Estimates, from a fitted model

Mn(BiS₂)₂ possesses an ML-estimated energy gap of 0.31 eV.

Ga0.2Fe0.8AgO2 possesses an ML-estimated energy gap of 2.1 eV.

Sr3Ni2I10 possesses an ML-estimated energy gap of 4.1 eV.

TlAsS₄ possesses an ML-estimated energy gap of 2.1 eV.